Machine-learning estimates, not calculations

crystal; functional; remark; work of separation [J/m²]
Cmmm Nb5B6(010) on I4/mmm MoSi2(110); surrogate r²SCAN+rVV10; -; 4.42
cubic Ag(100)/cubic GeTe(110) interface; surrogate r²SCAN+rVV10; this method failed a lab check: work of separation; 1.11
trigonal Ag2F(10-10)/cubic NaCl(110) interface; surrogate r²SCAN+rVV10; this method failed a lab check: work of separation; 1
cubic ScAl3(110)/cubic NbIr3(100) interface; surrogate r²SCAN+rVV10; -; 4.98
P63/mmc Ta3AlC2(0001) on P63/mmc InSe(0001); surrogate r²SCAN+rVV10; this method failed a lab check: work of separation; 1.8
tetragonal NbGa3(112)/rhombohedral TeO3(01-12) interface; surrogate r²SCAN+rVV10; this method failed a lab check: work of separation; 3.51
cubic Cu3Au(100)/rhombohedral Al2O3(11-23) interface; surrogate r²SCAN+rVV10; this method failed a lab check: work of separation; 1.7
cubic ZrC(100)/tetragonal XeIF7(001) interface; surrogate r²SCAN+rVV10; this method failed a lab check: work of separation; 0.59
tetragonal MoO2(101)/tetragonal CuAl2(211) interface; surrogate r²SCAN+rVV10; -; 2.21
I41/amd Mo2N(001) on Fm-3m Yb(100); surrogate r²SCAN+rVV10; -; 2.13
cubic ScSb(100)/cubic Ag(100) interface; surrogate r²SCAN+rVV10; -; 1.65
cubic V3Si(100)/tetragonal Mo2N(001) interface; surrogate r²SCAN+rVV10; -; 3.92
I4/mmm WSi2(001) on P4/nmm LaCuOS(001); surrogate r²SCAN+rVV10; this method failed a lab check: work of separation; 2.08
orthorhombic RuB2(100)/hexagonal Ni3N(10-11) interface; surrogate r²SCAN+rVV10; -; 4.53
P6/mmm NbB2(0001) on P63/mmc LaSeF(10-10); surrogate r²SCAN+rVV10; this method failed a lab check: work of separation; 0.83
hexagonal Re(10-10)/tetragonal CdSnAs2(110) interface; surrogate r²SCAN+rVV10; this method failed a lab check: work of separation; 2.67
hexagonal YbSi2(10-11)/orthorhombic Sn2S3(001) interface; surrogate r²SCAN+rVV10; this method failed a lab check: work of separation; 0.73
cubic Cu(100)/orthorhombic HfSi2(001) interface; surrogate r²SCAN+rVV10; -; 2.99
cubic Ca(110)/tetragonal RuO2(100) interface; surrogate r²SCAN+rVV10; -; 4.59
Fm-3m KH(110) on Pnma GeSe(001); surrogate r²SCAN+rVV10; -; 0.82
P4/nmm ZrSiS(001) on P-3m1 BaMg2Sb2(0001); surrogate r²SCAN+rVV10; this method failed a lab check: work of separation; 0.45
Pb(111) on BeAl2O4(101) (olivine structure); surrogate r²SCAN+rVV10; this method failed a lab check: a work of adhesion's change between two substrates; 0.68
cubic Fe3Si(110)/tetragonal SrZnF4(001) interface; surrogate r²SCAN+rVV10; this method failed a lab check: work of separation; 1.16
cubic CdTe(100)/tetragonal PdS(001) interface; surrogate r²SCAN+rVV10; -; 0.9
orthorhombic Mo2C(101)/trigonal IrGe4(0001) interface; surrogate r²SCAN+rVV10; -; 3.4
Fe(110) on an orthorhombic perovskite-type NaTaO3(120) substrate; surrogate r²SCAN+rVV10; this method failed a lab check: a work of adhesion's change between two substrates; 1.07
Cmcm NbB(010) on F-43m YPtSb(110); surrogate r²SCAN+rVV10; this method failed a lab check: work of separation; 2.95
cubic ZrIr3(100)/cubic CeO2(111) interface; surrogate r²SCAN+rVV10; this method failed a lab check: work of separation; 2.25
I41/amd Sn(110) on Pm-3n Nb3Sn(110); surrogate r²SCAN+rVV10; -; 3.47
HfO2(011) (Pbca)/orthorhombic CaNb2O4(010) interface; surrogate r²SCAN+rVV10; -; 2.24
hexagonal Tm(10-10)/orthorhombic OsAs2(010) interface; surrogate r²SCAN+rVV10; this method failed a lab check: work of separation; 3.55
tetragonal GeO2(110)/rhombohedral CuCrO2(1-102) interface; surrogate r²SCAN+rVV10; -; 2.17